Estimated by a model fitted to DFT

ML-predicted r²SCAN+rVV10 predicts that P-3m1 Tm2O2S(0001) on R-3m NaScO2(0001) has a W<sub>sep</sub> of 0.57 J/m2.
ML-predicted r²SCAN+rVV10 predicts that a Ta<sub>2</sub>GaC (0001) [P6<sub>3</sub>/mmc]/YZn (110) [Pm-3m] stack has a W<sub>sep</sub> of 3.48 J/m2.
ML-predicted r²SCAN+rVV10 gives a Zr (0001) [P6<sub>3</sub>/mmc]/ZrC (100) [Fm-3m] stack a W<sub>sep</sub> of 3 J/m2.
ML-predicted r²SCAN+rVV10 predicts that an In (101) [I4/mmm]/K<sub>2</sub>Te (110) [Fm-3m] stack (remark: this method failed a lab check: work of separation) has a W<sub>sep</sub> of 0.46 J/m2.
ML-predicted r²SCAN+rVV10 gives a Cu (110) [Fm-3m]/AlB<sub>2</sub> (0001) [P6/mmm] stack a W<sub>sep</sub> of 3.33 J/m2.
ML-predicted r²SCAN+rVV10 gives Pna21 ZnSiN2(100) on P-3m1 MgAl2C2(10-11) a W<sub>sep</sub> of 1.46 J/m2.
ML-predicted r²SCAN+rVV10 predicts that a Nb<sub>2</sub>B<sub>3</sub> (010) [Cmcm]/CuBSe<sub>2</sub> (101) [I-42d] stack (remark: this method failed a lab check: work of separation) has a W<sub>sep</sub> of 2.81 J/m2.
ML-predicted r²SCAN+rVV10 predicts that the interface between Os (0001) and TiSi-ended Ti<sub>5</sub>Si<sub>3</sub> (0001) (remark: this method has passed no lab check, and failed one on pairs that react) has a W<sub>sep</sub> of 5.28 J/m2.
ML-predicted r²SCAN+rVV10 predicts that R-3c AlF3(10-14) on Fm-3m Na2Se(110) has a W<sub>sep</sub> of 1.02 J/m2.
ML-predicted r²SCAN+rVV10 predicts that a Li<sub>2</sub>Te (111) [Fm-3m]/Ba<sub>2</sub>ZnN<sub>2</sub> (101) [I4/mmm] stack has a W<sub>sep</sub> of 0.76 J/m2.
ML-predicted r²SCAN+rVV10 gives a ScAs (100) [Fm-3m]/ZrSe<sub>3</sub> (001) [P2<sub>1</sub>/m] stack (remark: this method failed a lab check: work of separation) a W<sub>sep</sub> of 0.36 J/m2.
ML-predicted r²SCAN+rVV10 gives an Ir<sub>3</sub>Si<sub>4</sub> (100) [Pnma]/VB (010) [Cmcm] stack a W<sub>sep</sub> of 4.78 J/m2.